Estimates, from a fitted model

Specification: ML-estimated elastic constant C33 of ZnBi2, 48 GPa
Recall that the ML-estimated elastic stiffness constant C33 of Co0.9Te0.1 is 237 GPa.